Machine-learning estimates, not calculations

When CoGa(110) (Pm-3m) on a palladium diantimonide (110) (Pa-3) substrate is calculated with ML-r²SCAN+rVV10, the work per unit area to separate the interface into two free surfaces is 2 J/m2.
When TiIr3(100) (Pm-3m) on a PdCoO2(0001) (R-3m) substrate is calculated with ML-r²SCAN+rVV10, the work per unit area to separate the interface into two free surfaces is 5.6 J/m2.